Surrogate-model predictions

Formula	Symmetry	System	Functional	Result
monoclinic HfO2	P21/c	C on O's site next to Li on Hf's site	ML-DFT-HSE06	binding energy (positive if they attract) (Fermi level at the host's own trapped hole's level) 2.74 eV
3C-SiC	F-43m	W_i migration, charge state 0	ML-DFT-HSE06	migration barrier 2.28 eV